Estimates for ideal, clean interfaces

formula  theory  work of separation [J/m²]
Pm-3m CsPbF3(110) with a F-43m YPtSb(110) overlayer  estimated r2SCAN+rVV10  1.2
P2/c InTaO4(110) on Cmcm BaCu4S3(010)  estimated r2SCAN+rVV10  1.2